Estimated by a model fitted to DFT

At the ML-r2SCAN+rVV10 level, AlSb(110)/cubic CuI(110) shows a separation work of 0.88 J m⁻².

According to ML-r2SCAN+rVV10, Mo2B(001)/ZrRu(111) has a separation work of 4.7 J m⁻².

According to ML-r2SCAN+rVV10, Ga(010) on LaGaO3(100) (orthorhombic perovskite structure) (remark: this method failed a lab check: a work of adhesion's change between two substrates) has an ideal work of separation (W_sep) of 1.24 J m⁻².

According to ML-r2SCAN+rVV10, LuIr2(110)/Nb3Sn(110) has a separation work of 6.77 J m⁻².